# A fitted model's guesses for real and hypothetical materials (not first-principles results)

Compound & Space group & Theory & Enthalpy of formation [eV/atom] \\
\hline
Zr$_3$TiCu$_2$ & P4/mmm, No. 123 & ML-DFT-r2SCAN & -0.1 \\